fcc aluminum, gold dissolved at low concentration | ML-r²SCAN | heat of solution from its element: -0.47 eV
indium in #194, aluminum dissolved at low concentration | ML-r²SCAN | heat of solution from its element: 0.54 eV